Estimates, from a fitted model

For each compound: ML-estimated bulk modulus [gigapascals]; ML-estimated highest zone-centre phonon frequency [cm⁻¹]
Mg6Ti5O16 is 160 725
Pt₀.₉₈Ru₀.₀₂ is 287 195
Mn₀.₁Zn₀.₉TiO₃ [#148] is 186 720
Na₀.₄Li₀.₆F [#225] is 56 368
Ta₂Zn₂O₇ is 144 910
Li₃KO₂ is 55 522
Zr₅N₄ is 213 544
Fe₂V₂O₇ is 141 789
PdNiSb [P4/nmm] is 140 236
AgScS₂ is 69 342
BeWO4 is 174 1017
Mg₂N is 84 522
Ir₅VYb is 253 240
Ni4C is 211 688
SiNiO₃ is 141 1001
K2Sr(CO3)2 [R-3m] is 41.1 1419